Surrogate-model predictions

Within ML-estimated HSE06, the Ag_Hf-W_Hf pair in monoclinic HfO2 (remark: shallow levels aren't counted) is found to have a ε(0/-1) above the valence band maximum of 1.57 eV.
Within estimated HSE06, the Sb-on-C substitution as a nearest neighbour of an extra Ni atom between lattice sites in 3C-SiC is found to have a neutral binding energy of 0.17 eV.